Rh (111)–B-terminated aluminium diboride-type NbB₂ (0001) interface / ML-r²SCAN+rVV10 (remark: this method failed a lab check) / W_sep: 4.72 J/m^2
Bi(0001) on NiGe(011) (MnP structure) / ML-r²SCAN+rVV10 (remark: this method failed a lab check) / W_sep: 0.84 J/m^2